Estimates for ideal, clean interfaces

Calculations on R-3m Bi2Te3(0001) on P-3m1 BaMg2As2(0001) with ML-predicted r2SCAN+rVV10 yield a work of separation of 0.54 J/m^2.
With ML-predicted r2SCAN+rVV10, we obtain for P4/mmm CoPt(100) on P4/mmm FePt(101) a work of separation of 3.89 J/m^2.
With ML-predicted r2SCAN+rVV10, we obtain for the TaN(112̄0) (P6̄m2)/PtIn₂(110) (Fm3̄m) interface a work of separation of 2.36 J/m^2.
Calculations on Fm-3m HfO2(110) on Pnma YAlO3(100) with ML-predicted r2SCAN+rVV10 yield a work of separation of 2.45 J/m^2.
With ML-predicted r2SCAN+rVV10, we obtain for Fddd InOF(101) on Fm-3m PbSe(110) a work of separation of 0.76 J/m^2.
Calculations on the ZnAl₂O₄(100) (Fd3̄m)/CaS(100) (Fm3̄m) interface with ML-predicted r2SCAN+rVV10 yield a work of separation of 1.51 J/m^2.
With ML-predicted r2SCAN+rVV10, we obtain for the Ti₄O₅(001) (I4/m)/NdSe(100) (Fm3̄m) interface a work of separation of 1.47 J/m^2.
With ML-predicted r2SCAN+rVV10, we obtain for R-3m NaLuS2(10-14) on F-43m VFeSb(110) a work of separation of 0.87 J/m^2.
With ML-predicted r2SCAN+rVV10, we obtain for the In₄Te₃(010) (Pnnm)/C(111) (Fd3̄m) interface a work of separation of 1.41 J/m^2.
Calculations on the VFeSb(100) (F4̄3m)/SnO(001) (P4/nmm) interface with ML-predicted r2SCAN+rVV10 yield a work of separation of 1.15 J/m^2.
With ML-predicted r2SCAN+rVV10, we obtain for the Co₂B(110) (I4/mcm)/TaSb₂(001) (C2/m) interface a work of separation of 4.15 J/m^2.
With ML-predicted r2SCAN+rVV10, we obtain for Fm-3m Pt(100) on Pm-3m Ti3AlN(100) a work of separation of 5.49 J/m^2.